Predictions of a model fitted to DFT for known or invented materials (not simulated directly)

Crystal	Space group	Method	Remark	Result
amorphous silicon scandium oxide (Sc/(Si+Sc) = 0.47)	-	ML-DFT (r2SCAN)	a learned potential made the glass	estimated band gap including tail states 4.30 eV
Cs3Ge9Bi3Te9P14Se6	C222, orthorhombic	ML-r2SCAN+rVV10	-	bulk elastic modulus 26.5 GPa
Cr3TeBr7	P3m1	ML-r2SCAN+U+rVV10	-	heat of formation -0.91 eV atom⁻¹
Ni(001) on YAlO3(100) (orthorhombic perovskite structure)	-	ML-r2SCAN+rVV10 with HSE06 band edges	-	electron injection barrier 3.29 eV